| crystal | theory | remark | work of separation [J m⁻²] |
|---|---|---|---|
| I4/mmm In(101) on P4/nmm TmOI(001), fit 2 | ML-r2SCAN+rVV10 | this method failed a lab check | 0.3 |
| Fm-3m NiSi2(110) on I4/mmm Sr2TiO4(001), fit 2 | ML-r2SCAN+rVV10 | this method failed a lab check | 0.9 |
| film of Fe2P-type Pd₂Si(101̄0) on orthorhombic SrSnO₃(010) | ML-r2SCAN+rVV10 | this method failed a lab check | 2.1 |
| film of cubic LaCd(110) on trigonal SnS₂(0001) | ML-r2SCAN+rVV10 | this method failed a lab check | 2.7 |
| film of rock-salt NbN(100) on rhombohedral RbYS₂(101̄4) | ML-r2SCAN+rVV10 | this method failed a lab check | 0.8 |
| film of cubic InP(110) on rhombohedral NiS(112̄0) | ML-r2SCAN+rVV10 | this method failed a lab check | 1.1 |
| film of hexagonal KSnAs(101̄0) on hexagonal MoTe₂(0001) | ML-r2SCAN+rVV10 | this method failed a lab check | 0.3 |
| film of cubic ScAl₃(110) on monoclinic Al₂O₃(100) | ML-r2SCAN+rVV10 | this method failed a lab check | 0.7 |